Estimates for ideal, clean interfaces

Calculations on Fm-3m TiN(100) on I4/m Ta4N5(001) with ML-r2SCAN+rVV10 yield a work of separation of 4 J/m². With ML-r2SCAN+rVV10, we obtain for a PdHg (101)/TeO3 (10-11) junction (remark: this method failed a lab check: work of separation) a work of separation of 1.56 J/m². Calculations on a Co2B (110)/Ti3AlC (100) junction with ML-r2SCAN+rVV10 yield a work of separation of 4.42 J/m². Calculations on an Al (100)/Mg (10-11) junction with ML-r2SCAN+rVV10 yield a work of separation of 1.59 J/m². Calculations on a LiPd (10-10)/Ca2SiO4 (100) junction with ML-r2SCAN+rVV10 (remark: this method failed a lab check: work of separation) yield a work of separation of 1.32 J/m². With ML-r2SCAN+rVV10, we obtain for Fm-3m MgSe(100) on I-4 Cu2ZnSnSe4(100) a work of separation of 0.39 J/m². Calculations on Fm-3m DyH2(111) on P6/mmm LaGa2(0001) with ML-r2SCAN+rVV10 yield a work of separation of 1.82 J/m². Calculations on a Mo3Ge (111)/Os (0001) junction with ML-r2SCAN+rVV10 yield a work of separation of 5.22 J/m². With ML-r2SCAN+rVV10, we obtain for an Au (110)/CaPtF6 (01-12) junction (remark: this method failed a lab check: work of separation) a work of separation of 0.61 J/m². Calculations on a ZrC (100)/Mo5Si3 (100) junction with ML-r2SCAN+rVV10 yield a work of separation of 3.43 J/m². Calculations on P4/mmm CuAu(001) on I4/mcm Ni2B(110) with ML-r2SCAN+rVV10 yield a work of separation of 3.99 J/m². With ML-r2SCAN+rVV10, we obtain for an YSi (001)/cubic ZnS (100) junction (remark: this method failed a lab check: work of separation) a work of separation of 1.54 J/m². With ML-r2SCAN+rVV10, we obtain for an YSi (010)/CsN3 (112) junction (remark: this method failed a lab check: work of separation) a work of separation of 1.07 J/m². With ML-r2SCAN+rVV10, we obtain for a Nb (100)/NbGe2 (10-10) junction a work of separation of 4.13 J/m². With ML-r2SCAN+rVV10, we obtain for Fm-3m Au(111) on P4/mmm FePt(001) a work of separation of 3.73 J/m². With ML-r2SCAN+rVV10, we obtain for a FePd (001)/NbB (111) junction a work of separation of 4.72 J/m².